ML estimates for known or invented materials (not simulated directly).

According to ML-r²SCAN+rVV10, SiAlBaON glass (24.8 at.% Si, 10.4 at.% Al, 4.8 at.% Ba, 40.2 at.% O and 19.8 at.% N) (remark: a learned potential made the glass) has a Young's modulus of 111 GPa.
At the ML-DFT (r2SCAN) level, the Ni3Ir–a-SiO2 interface (remark: a learned potential made the glass) shows a unrelaxed work of separation of 0.81 J/m².
At the ML-DFT (r2SCAN) level, Ba3Co2O4Cl2 (Pmma) shows a shear modulus of 29.9 GPa.
At the ML-r²SCAN with HSE06 band edges level, a substitutional Mg impurity at the Ge site (Mg_Ge) in hexagonal GeC (No. 186) (growth conditions most conducive to defect formation) (remark: further charges may be stable) shows a formation energy with Fermi level in mid gap of 2.58 eV.
At the ML-DFT (r2SCAN) level, hexagonal Ba6CoGe2 (No. 189) shows a shear modulus of 10.0 GPa.
According to ML-DFT (r2SCAN), hexagonal Cs3As (No. 185) has an electronic permittivity by r2SCAN of 6.94.
According to ML-DFT (r2SCAN), Zr3LaAu (C2/m) has a plasma frequency of 2.67 eV.
According to ML-DFT (r2SCAN), C5Ga3 (I4/mmm) (remark: without LO-TO splitting) has a highest zone-center phonon frequency of 1859 cm-1.
At the ML-r²SCAN+rVV10 level, orthorhombic LaCr2Cl5 (No. 62) shows a mean electron effective mass of 8.4 m_e.
According to ML-RPBE, a (10-11)-oriented surface of rhombohedral Mo3Se3I (No. 148) has an adsorption energy of H by RPBE of 0.30 eV.
At the ML-DFT (r2SCAN) level, tetragonal CrRhPt2 (No. 119) shows a predicted band gap of 0.00 eV.
At the ML-DFT (r2SCAN) level, a (100)-oriented surface of orthorhombic Pd2O (No. 62) shows a surface energy of 1.08 J/m2.